La2Mo2O9 (space group No. 2), (010) facet, from the bulk band edges; ML-DFT (r2SCAN); VBM depth below vacuum: 7.3 eV
triclinic In4Sn3O12(01-1) on cubic CdTe(110); ML-r2SCAN+rVV10 with HSE06 band edges; valence-band edge of In4Sn3O12 above that of CdTe: -2.4 eV